Estimates for ideal, clean interfaces

[ML-estimated r2SCAN+rVV10] cubic ScPt₃ (111)/hexagonal Ho (0001) stack: W_sep = 4.04 J m⁻²